monoclinic YMnSnBr₄Cl₃ (space group C2/m) by ML-r2SCAN+rVV10 → energy of the lowest non-ferromagnetic order relative to the ferromagnetic state -2 meV per magnetic atom
tetragonal Co₄RuGa₈ (space group P4/mmm) by ML-r2SCAN → energy of the lowest non-ferromagnetic order relative to the ferromagnetic state -8 meV per magnetic atom